Estimates, from a fitted model

# ML-estimated lattice constant c [Å]; ML-estimated formation enthalpy [eV atom⁻¹]; ML-estimated thermal conductivity [W/(m K)]
Ca₀.₁₆Sr₀.₈₄Co₁.₉₂As₂ (I4/mmm) 12.6 -0.63 12.5
CeInTe (I4₁md) 11.1 -1.2 3.21
Nd3NiGa0.95Al0.05S7 (P63) 5.7 -1.8 1.22
SmAgSe2 (R-3m) 9.2 -1.4 0.91
SmAu4B2 (I4/mmm) 9.9 -0.34 15.2
Cu₉Mn₃N₇Nd₂ (P-6) 4.94 -0.35 2.11
BaGe₅Pt₉ (P6₃/mmc) 7.5 -0.57 6.7
Cl₃O₆SSm₃ (P6₃/m) 5.5 -3.0 1.49
Ca₁.₃Sr₀.₇NiMoO₆ (I4/m) 8.8 -2.5 2.27
CoLi₃N₆O₁₂ (R-3) 12.0 -0.75 1.83
BiO5 (P6/mmm) 5.4 -0.33 3.12
Ce₃O₆Sr₃Ti (P6₃/m) 8.9 -3.0 1.49